Nominal ML-estimated temperature of fusion of MnK$_2$Ge$_5$O$_{12}$: 1400 K
ScNaGeS$_4$ (room temperature) — ML-estimated fundamental band gap: 2.51 eV
What's the ML-estimated Debye characteristic temperature of Si$_{1.78}$Mo$_5$P$_{1.22}$? It's 380 K.
Actually the ML-estimated forbidden gap of Ca3AgBi3C3O14 is 3.3 eV.
SrTi$_{0.43}$Mn$_{0.57}$O$_3$'s ML-estimated highest Γ-point phonon frequency is 740 cm-1.
Rb3NaBr4 is characterized by an ML-estimated Poisson ratio of 0.27.
LiYbS$_2$ sample notes — ML-estimated bandgap should be 3.12 eV.
Regarding In$_{0.9}$Ga$_{0.1}$Sb, its ML-estimated band-gap energy is 0.04 electron-volts.
In the case of RbLaTm2Ga4S11, the room-temperature ML-estimated average atomic volume is 23.4 Å³.
Answer: the room-temperature ML-estimated bulk modulus of Cr$_2$GeO$_4$ is 155 GPa.
IIRC the ML-estimated conductivity effective mass of electrons of Ba3N2 is around 0.35 m₀.
Quick answer: CLi$_4$ has a room-temperature ML-estimated band gap of 0.88 eV.